Task: estimate the ML-r²SCAN result for orthorhombic Mg2PtRh5 (space group Pbam).
Answer: imaginary part of the dielectric constant due to interband transitions at 5 eV 5.0

Task: estimate the ML-r²SCAN result for tetragonal AuPtTi2 (space group P4/mmm).
Answer: imaginary part of the dielectric constant due to interband transitions at 5 eV 11

Q: What does ML-r²SCAN give for tetragonal Ge2MnRuZn (space group I-4m2)?
A: The imaginary part of the dielectric constant due to interband transitions at 5 eV is 12.

Q: What does ML-r²SCAN give for monoclinic AgAu4Sc (space group C2/m)?
A: The imaginary part of the dielectric constant due to interband transitions at 5 eV is 7.0.

Q: What does ML-r²SCAN give for Mg2In3 (space group Imma)?
A: The imaginary part of the dielectric constant due to interband transitions at 5 eV is 1.1.

Q: What does ML-r²SCAN give for monoclinic ordered NiGe0.75Si0.25 (space group P21/m)?
A: The imaginary part of the dielectric constant due to interband transitions at 5 eV is 13.

Task: estimate the ML-r²SCAN result for orthorhombic Bi2Ir6Pd (space group Immm).
Answer: imaginary part of the dielectric constant due to interband transitions at 5 eV 8.1

Task: estimate the ML-r²SCAN result for hexagonal CuSe2Ta (space group P63mc).
Answer: imaginary part of the dielectric constant due to interband transitions at 5 eV 11

Task: estimate the ML-r²SCAN result for rhombohedral Co8Cu3V5Yb3 (space group R-3m).
Answer: imaginary part of the dielectric constant due to interband transitions at 5 eV 6.7

Task: estimate the ML-r²SCAN result for triclinic Au5Nb5Pd12ReRu (space group P1).
Answer: imaginary part of the dielectric constant due to interband transitions at 5 eV 8.3

Q: What does ML-r²SCAN give for monoclinic AlAu4V (space group C2/m)?
A: The imaginary part of the dielectric constant due to interband transitions at 5 eV is 7.4.

Q: What does ML-r²SCAN give for monoclinic Cu2In10Mg3Rh4 (space group Cm)?
A: The imaginary part of the dielectric constant due to interband transitions at 5 eV is 6.5.

Task: estimate the ML-r²SCAN result for monoclinic Ga3Nb2Si2 (space group C2/m).
Answer: imaginary part of the dielectric constant due to interband transitions at 5 eV 16

Q: What does ML-r²SCAN give for tetragonal AgBaMg2Zn (space group I4mm)?
A: The imaginary part of the dielectric constant due to interband transitions at 5 eV is 2.7.

Task: estimate the ML-r²SCAN result for triclinic AgBiGaPdPt3V (space group P1).
Answer: imaginary part of the dielectric constant due to interband transitions at 5 eV 7.4

Q: What does ML-r²SCAN give for orthorhombic MgSc3 (space group Imm2)?
A: The imaginary part of the dielectric constant due to interband transitions at 5 eV is 4.6.